| Crystal | Space group | Method | Predicted band-gap energy [eV] |
|---|---|---|---|
| Sc2LiRbGe2Te4S4 | P-1 | ML-HSE06 hybrid DFT | 1.60 |
| Sn3Cu3Hf5Se2S12 | Imma | ML-HSE06 hybrid DFT | 0.00 |
| C18H12O4S4 | P-1 | ML-HSE06 hybrid DFT | 2.52 |
| In2MgSiN4 | I-42m | ML-DD-r2SCANH with spin-orbit coupling | 2.86 |
| InSc3O6 | Ia-3 | ML-HSE06 hybrid DFT | 4.66 |
| Ti3ZrO8 | Cmmm | ML-HSE06 hybrid DFT | 3.45 |
| Cs5YBi4Te10 | C2/m | ML-HSE06 hybrid DFT | 1.84 |
| Li3Be2PO4F4 | I-4 | ML-HSE06 hybrid DFT | 8.89 |
| Ti2Zr3Pb5O15 | Cmce | ML-HSE06 hybrid DFT | 3.63 |
| AlNaGeSe4 | I-4 | ML-HSE06 hybrid DFT | 3.12 |
| ZnPd2O5 | C2/c | ML-HSE06 hybrid DFT | 1.66 |
| CrBON | Pmc21 | ML-HSE06 hybrid DFT | 2.22 |